Machine-learning estimates, not calculations

compound  method  remark  work of separation [J/m²]
ThGe(100)/BaSnO3(110)  ML-predicted r2SCAN+rVV10  this method failed a lab check: work of separation  2.17
Pmc21 AlInN2(100) [wurtzite (11-20)] on Pnma CaZrO3(001)  ML-predicted r2SCAN+rVV10  -  2.26
HfW2(110)/Cr2O3(01-12)  ML-predicted r2SCAN+rVV10  this method failed a lab check: work of separation  3.2
Mg(0001) on Sr-ended SrHfO3(010) (orthorhombic perovskite structure)  ML-predicted r2SCAN+rVV10  this method failed a lab check: a work of adhesion's change between two substrates  0.73
Cu(100)/IrSi(101)  ML-predicted r2SCAN+rVV10  -  3.26
R32 Ni3Se2(10-11) on Fm-3m Rb2O(111)  ML-predicted r2SCAN+rVV10  this method failed a lab check: work of separation  0.53
InGaAs2(100) [zincblende (110)]/MgWO4(110)  ML-predicted r2SCAN+rVV10  -  0.4
ZrGeTe4(010)/CdSnP2(110)  ML-predicted r2SCAN+rVV10  -  0.3
Pb(001) on scheelite-structured CaWO4(112)  ML-predicted r2SCAN+rVV10  this method failed a lab check: a work of adhesion's change between two substrates  0.38
Au(100)/Nb5B6(010)  ML-predicted r2SCAN+rVV10  -  3.74
Pm-3m ScAl3(110) on Cmcm ScGe2(021)  ML-predicted r2SCAN+rVV10  -  2.46
Y2C(10-14)/Y5Ge3(10-10)  ML-predicted r2SCAN+rVV10  -  1.67
Fddd RuAl2(001) on Pnma BaSi2O5(100)  ML-predicted r2SCAN+rVV10  -  0.35
Pt3Si(11-1)/TaSi2(10-10)  ML-predicted r2SCAN+rVV10  -  3.9
HfTe2(0001)/Nb5Si3(110)  ML-predicted r2SCAN+rVV10  -  1.65
YB12(110)/NaNO3(10-11)  ML-predicted r2SCAN+rVV10  this method failed a lab check: work of separation  0.97
Ba2BiSbO6(11-20)/HoNiSb(110)  ML-predicted r2SCAN+rVV10  -  2.05
I41md NbAs(101) on R-3m RbDyO2(0001)  ML-predicted r2SCAN+rVV10  this method failed a lab check: work of separation  0.48
Re(0001)/Cu2HgSiS4(010)  ML-predicted r2SCAN+rVV10  this method failed a lab check: work of separation  1.85
Pm-3m NbIr3(110) on F-43m ZnS(100)  ML-predicted r2SCAN+rVV10  this method failed a lab check: work of separation  2.47
CuAu(101) on CaF2(110) (fluorite structure)  ML-predicted r2SCAN+rVV10  this method failed a lab check: a work of adhesion's change between two substrates  0.52
LiPd(10-10)/PdSi(111)  ML-predicted r2SCAN+rVV10  -  3.53
Bi4Si3O12(100)/NaI(100)  ML-predicted r2SCAN+rVV10  -  0.38
CoAl(110) on ZrO2(110) (polar orthorhombic hafnia type)  ML-predicted r2SCAN+rVV10  this method failed a lab check: a work of adhesion's change between two substrates  1.8
Ta2C(0001)/ErMg(100)  ML-predicted r2SCAN+rVV10  -  3.14
Fm-3m Ir(111) on Pnnm FeP2(010)  ML-predicted r2SCAN+rVV10  this method failed a lab check: work of separation  4.27
Hf2N2S(01-11)/HfS3(001)  ML-predicted r2SCAN+rVV10  -  0.44
ZrGeTe4(010)/Si(110)  ML-predicted r2SCAN+rVV10  -  0.84
Ta2Se3(10-1)/Sb2Se3(100)  ML-predicted r2SCAN+rVV10  this method failed a lab check: work of separation  0.27
P21/c Ca3WO6(10-1) on P-62m CaP(10-10)  ML-predicted r2SCAN+rVV10  -  2.19
VH2(110)/YAlO3(001)  ML-predicted r2SCAN+rVV10  this method failed a lab check: work of separation  1.75
NiTe2(0001)/MoSi2(101)  ML-predicted r2SCAN+rVV10  -  1.17